Surrogate-model predictions

| Crystal | Method | Remark | Work of separation W_sep [J/m^2] |
|---|---|---|---|
| CaSO4(100) (Cmcm) with a PdGa(111) (P213) overlayer | estimated r²SCAN+rVV10 | this method failed a lab check: work of separation | 0.5 |
| YSi2(11-20) (P6/mmm) with a Ti2InN(0001) (P63/mmc) overlayer | estimated r²SCAN+rVV10 | - | 3.3 |
| fluorite-type BaF2(111)–Sb(0001) interface | estimated r²SCAN+rVV10 | this method failed a lab check: a work of adhesion's change between two substrates | 0.2 |
| SiC2N4(111) (Pn-3m) with a SnNb2O6(001) (C2/c) overlayer | estimated r²SCAN+rVV10 | - | 1.2 |
| MgGeN2(010) (Pna21) with a NbSb2(001) (C2/m) overlayer | estimated r²SCAN+rVV10 | this method failed a lab check: work of separation | 2.4 |
| SrSn(010) (Cmcm) with a NbSb2(20-1) (C2/m) overlayer | estimated r²SCAN+rVV10 | - | 1 |
| P6/mmm TaB2(10-11) on Pm-3m CoGa(110) | estimated r²SCAN+rVV10 | - | 3.1 |
| CuAl2-type Ta2B(101)–Co(0001) interface | estimated r²SCAN+rVV10 | this method has passed no lab check, and failed one on pairs that react | 4.5 |